Estimates, from a fitted model

# ML-estimated Debye temperature [kelvins]
CaZn₁₁As₆P₂ is 290
HfNb₂Ga₄ is 390
TbCo₄Se is 310
TiCuGe is 410
EuZn₂N₂ is 410
Zr₂HgMo₄ is 310
SbPSe₅ is 160
YbV₄Ga₁₂ is 380
Sr₄SiN₄ [P2₁/c] is 330
KSm(WO4)2 is 320
Gd₃Zn is 190
CaHoNi is 200
As0.5P1.5Os is 490
LaCu₃Ta₄O₁₂ is 430
CeVC₂ is 470
Al4Ag is 370
Ca₃ZnTeF₆ is 350
GdGeIn3 is 180
LaInBiFe₂ is 220
Li₃Ni₂PS₆ is 330
Mn₀.₂₈Co₀.₇₂NiGe is 350
BaW₂As₁.₈P₀.₂ is 250
BaSn₂Sb₂ is 200
HfFeTe2 is 200